Surrogate-model predictions

estimated r2SCAN meta-GGA predicts that diffusion of tantalum-site magnesium via tantalum vacancies in TaC (tantalum carbide) [Fm-3m] (rock-salt) has a migration barrier of 4.53 eV.
ML-r2SCAN meta-GGA predicts that helium interstitial migration in TiN (titanium nitride) has a migration barrier of 0.5 eV.
ML-predicted HSE06 hybrid DFT predicts that Cr migration by the interstitial mechanism in Ge [Fd-3m] (diamond-cubic, charge 0) has a migration barrier of 0.57 eV.
ML-predicted HSE06 hybrid DFT predicts that arsenic interstitial migration in ZrO2 (zirconium oxide) [P42/nmc] (tetragonal, q = -1) has a migration barrier of 0.87 eV.
ML-r2SCAN meta-GGA predicts that niobium interstitial migration in Cu2O (copper oxide) [Pn-3m] (cuprite, q = +4) has a migration barrier of 1.06 eV.
ML-estimated HSE06 hybrid DFT gives diffusion of silicon-site tungsten via silicon vacancies in Si (q = -1) a migration barrier of 1.97 eV.
surrogate HSE06 hybrid DFT gives copper interstitial migration in SiC [F-43m] (3C, q = +2) a migration barrier of 1.95 eV.
ML-r2SCAN meta-GGA predicts that germanium interstitial migration in CaF2 (calcium fluoride) [Fm-3m] (fluorite-type, q = 0) has a migration barrier of 0.73 eV.
ML-predicted r2SCAN meta-GGA predicts that iron interstitial migration in ZnO (zinc oxide) (q = +2) has a migration barrier of 0.84 eV.
ML-r2SCAN meta-GGA predicts that Se migration by the vacancy mechanism in Y3Al5O12 [Ia-3d] (garnet, on O's site, paired with a vacancy of O, charge 0) has a migration barrier of 3.75 eV.
ML-estimated r2SCAN meta-GGA gives selenium interstitial migration in ZnS (zinc sulfide) [F-43m] (zinc-blende, q = +2) a migration barrier of 0.96 eV.
ML-predicted r2SCAN meta-GGA predicts that C migration by the vacancy mechanism in Sc2O3 [Ia-3] (bixbyite, on Sc's site, paired with a vacancy of Sc, charge -2) has a migration barrier of 2.8 eV.
ML-HSE06 hybrid DFT predicts that N migration by the interstitial mechanism in HfO2 [Pca21] (polar orthorhombic, charge +3) has a migration barrier of 1 eV.
ML-predicted r2SCAN meta-GGA predicts that strontium interstitial migration in GaN (gallium nitride) (q = +2) has a migration barrier of 1.09 eV.
surrogate HSE06 hybrid DFT predicts that diffusion of fluorine-site bromine via fluorine vacancies in YF3 (yttrium fluoride) [Pnma] (orthorhombic, q = +1) has a migration barrier of 1.41 eV.
ML-estimated r2SCAN meta-GGA gives fluorine interstitial migration in TiO2 (titanium oxide) [I41/amd] (anatase, q = -1) a migration barrier of 0.61 eV.